Estimates, from a fitted model

Columns: ML-estimated enthalpy of formation [eV/atom]; ML-estimated atomic volume Ω [Å³]
PuTiCo2: -0.33, 15.1
Np2C3: -0.23, 13.8
UAu: -0.36, 22
AmBr3: -2.00, 30
O3PuSr: -3.45, 15.5
Y2.8Th0.2Fe5O12: -2.60, 11.9
Th5Ge3 (space group P63/mcm): -0.78, 27
NpS2: -1.84, 21
PaNO: -2.92, 13.4
Pu3Ag: -0.17, 26
UPbO4: -2.66, 15.4
Li6ThGe2O9: -2.56, 11.1
ThPt2: -1.21, 20
Cr0.23Pu0.77O2: -3.17, 13.2
NpH2: -0.50, 12.4
Th7Tl2Se15: -1.81, 27